Estimated by a model fitted to DFT

{"compound": "wurtzite AlN", "space_group": "P63mc", "system": "Mn_Al-Fe_i complex", "method": "surrogate HSE06", "energy released by the reaction Mn_Al(-1) + Fe_i(0) → Mn_Al–Fe_i(-1) [eV]": 0.48}
{"compound": "wurtzite BeO", "system": "Cl on O's site next to La on Be's site", "method": "ML-predicted HSE06", "remark": "shallow levels aren't counted", "E_C − ε(0/-2) [eV]": 1}
{"compound": "silicon", "system": "first-neighbour pair formed by the Mn interstitial and the N interstitial", "method": "surrogate HSE06", "pair binding energy (Mn_i(+1) + N_i(0) → Mn_i–N_i(+1)) [eV]": 2.12}
{"compound": "bixbyite In2O3", "system": "nearest-neighbor pair of N at an O site and Ca in place of one In atom", "method": "surrogate HSE06", "binding energy of the pair in charge state -1 [eV]": -0.11}